Neural-network predictions for materials that may not exist:

ZrTa3TiMo3N8 (P-4m2) | ML-r2SCAN | intrinsic resistivity at 300 K: 34.0 μΩ-cm
VFe2Cu4Pd4 (C2/m) | ML-r2SCAN | formation energy from the elements: -0.10 eV per atom
MgInF5 (C2/c), vacant fluorine site (VF) | ML-DD-RSH-CAM (remark: further charges may be stable) | E(−1/0) - E_VBM: 8.85 eV
HfSn on c-BN(001) | ML-r2SCAN | interface energy per unit area: 2.41 J/m^2
amorphous As0.23Se0.18S0.59 | ML-r2SCAN (remark: a learned potential made the glass) | static dielectric constant ε_0: 7.32
Cmcm TaB(001) on F-43m CdS(111)A | ML-r2SCAN+rVV10 with HSE06 band edges (remark: this method failed a lab check) | n-SBH: 0.16 eV
WRe8Ru (Amm2) | ML-r2SCAN | intraband plasma frequency: 5.76 eV
Y3Sc3SiTe6Se3S5 (P1) | ML-r2SCAN | average lattice thermal conductivity κ_L at 300 K without isotope scattering (Boltzmann transport equation, r2SCAN): 1.22 W/m·K